Formula; Symmetry; System; Method; Formation energy E_f [eV]
V₄Zr₂Te₁₃; C2/m; neutral Te-site vacancy, in the tellurium-rich limit; ML-r2SCAN+U; 1.12
Zr₂MoBCN; Cmcm; neutral N-site vacancy, in the nitrogen-rich limit; ML-r²SCAN; 2.89
Mo₄SiTe₈; F4̄3m; neutral Si-site vacancy, in the silicon-rich limit; ML-r²SCAN; 1.29
Zr₉SN₁₄O₅₂; P1; neutral O-site vacancy, in the oxygen-rich limit; ML-r²SCAN; 1.07
GeCu2; Fd-3m; neutral Ge vacancy, Ge-rich; ML-r²SCAN; 0.52
NiMn3Ru4O16; P2; neutral O vacancy, O-rich; ML-r²SCAN; 2.81
ordered AlAs₀.₈P₀.₂; C2; neutral P-site vacancy, in the phosphorus-rich limit; ML-r2SCAN+rVV10; 4.57
Sc₄CSe₂; Cmmm; neutral Se-site vacancy, in the selenium-rich limit; ML-r²SCAN; 4.52
KSbGeTe₃; P3m1; neutral Te-site vacancy, in the tellurium-rich limit; ML-r²SCAN; 1.69
calcium molybdate (CaMoO₄); I4₁/a; neutral O-site vacancy, in the oxygen-rich limit; ML-HSE; 5.13
MnPtRh₂O₆; R3; neutral O-site vacancy, in the oxygen-rich limit; ML-r²SCAN; 2.94
Hf₂AuPtAlSb; R3m; neutral Pt-site vacancy, in the platinum-rich limit; ML-r²SCAN; 4.13
Sr4Ta2O9; P63/m; neutral Ta vacancy, Ta-rich; ML-r²SCAN; 14.95
PbGeAsS₂; Cmc2₁; neutral S-site vacancy, in the sulfur-rich limit; ML-r²SCAN; 1.06
BiHgO₂I; P4mm; neutral O-site vacancy, in the oxygen-rich limit; ML-r²SCAN; 2.32
Ca₃YO₄; R3̄m; neutral O-site vacancy, in the oxygen-rich limit; ML-r²SCAN; 6.87